Learned estimates of DFT results for real and hypothetical materials (not simulated directly)

With ML-r²SCAN+U, we obtain for the (001) surface of SrPdO₂(O₂) (P-1, triclinic) an ionization energy of 5.5 eV.